Within ML-r2SCAN+U, orthorhombic FeAl2VO6 in Pca21 is found to have an estimated minimum direct energy gap of 0.90 eV. Within ML-r2SCAN meta-GGA, OsPdAl2 in P4/mmm is found to have a mean interband ε″ (800–2500 nm) of 17.9.